Estimates, from a fitted model

For each compound: ML-estimated energy gap [electronvolts]; ML-estimated zero-frequency dielectric constant; ML-estimated high-frequency dielectric constant; ML-estimated thermal conductivity [W/(m K)]
In0.2Ga0.8As0.15P0.85 is 2.10, 12, 9.3, 10.1
CaMg2P2 is 2.15, 13, 7.1, 6.7
KZnAsS4 is 2.69, 8, 4.44, 1.48
Mn2.87Zn0.13O4 is 2.22, 13, 5.2, 4.36
Mn2.6Fe0.4O4 is 1.92, 14, 5.2, 4.14
Pb0.94Ca0.06O is 2.37, 25, 6.2, 1.77
GdCoO2.94S0.06 is 1.66, 19, 5.5, 4.02
NiReO4 (P42/mnm) is 0.94, 14, 7.8, 7.5
CLYB is 5.88, 8, 3.05, 0.51
Bi1.14As0.86Se2.73S0.27 is 0.88, 76, 16.4, 0.499
CrTl(PS3)2 is 1.46, 11, 6.4, 1.31
KSbTeS is 1.12, 21, 8.1, 0.84
Na0.18Li2.82BO3 is 6.79, 7.4, 2.44, 2.68
Bi3In5Se12 is 0.98, 44, 11.8, 0.63
Bi3Cl20Ga3Pd is 2.28, 6.1, 3.49, 0.69
RbBr2F11 is 4.27, 5.5, 2.57, 0.82
In3.4Na0.6Cu2Te7 is 0.85, 14, 9.6, 1.18
EuGa3(BiO3)4 is 2.84, 29, 4.73, 1.90
RbErZnSe3 is 2.54, 11, 5.2, 1.19
Sc0.98AlRh0.02O3 is 5.58, 17, 3.96, 7.7
Pb0.94Sn0.06Br2 (P-3m1) is 3.49, 33, 5.5, 0.436
Sn0.88Ge0.12Se is 0.85, 39, 16.2, 0.82
HfS0.6Se1.4 is 1.33, 29, 8.3, 4.92
Ba2S5 (Pbcn) is 2.59, 11, 4.99, 1.43